{"compound": "boron in nickel at 700 K", "method": "ML-r²SCAN", "ΔG_seg at grain boundaries [eV]": -1.60}
{"compound": "Bi2SrSnO6 (bismuth strontium tin oxide)", "space_group": "R3", "method": "ML-r²SCAN", "mh [m_0]": 5.4}
{"compound": "amorphous Ge0.77Al0.23O1.59N0.197", "method": "ML-r2SCAN+rVV10", "remark": "a learned potential made the glass", "elastic modulus [GPa]": 72}
{"compound": "In6ReO12 (indium rhenium oxide)", "space_group": "R-3", "method": "ML-HSE", "predicted band gap [eV]": 1.53}